Estimates for ideal, clean interfaces

tetragonal BAsO₄(100) covered by M'-type GdTaO₄(111̄) | surrogate r2SCAN+rVV10 | work of interfacial separation: 0.61 J/m2